These calculated values have been blurred a little, so none is exact.

At the approximate DFT-r2SCAN level, the lowest energy found at a separation of 3.26 Å relative to the nearest-neighbor pair (charge state +1) for a defect pair of a zirconium atom occupying a hafnium lattice site and a fluorine atom occupying an oxygen lattice site in ferroelectric orthorhombic hafnium oxide is about 0.06 eV.
With the approximate DFT-HSE06 functional, the binding energy (positive means attraction) for ($\mathrm{As_{Ge}}$–$\mathrm{v_{O}}$) (q = +1) from $\mathrm{As_{Ge}}$ (q = +1) + $\mathrm{v_{O}}$ (q = 0) for As on Ge's site next to a vacancy of O in rutile GeO2 (P42/mnm) works out to about 1.6 eV.
If approximate DFT-HSE06 is used for a carbon atom occupying an oxygen lattice site in rutile tin dioxide (remark: C_O(+4) may not be converged; the host may rearrange around C_O(+4)), the resulting (2+/4+) thermodynamic transition level above the valence band edge is about 1.5 eV.
In the approximate DFT-HSE06 description of a defect pair of a zinc atom occupying a gallium lattice site and a chlorine atom occupying an oxygen lattice site in β-gallium oxide, the binding energy (positive means attraction) for neutral pair from neutral constituents is about 4.77 eV.
[approximate DFT-r2SCAN] The grain boundary segregation free energy for Cu solute in W at 450 K is -1.5 eV.
Our approximate DFT-HSE06 estimate of the binding energy (positive means attraction) for neutral pair from neutral constituents for B on Si's site next to a vacancy of O in alpha-quartz SiO2 (P3221) is 3.3 eV.
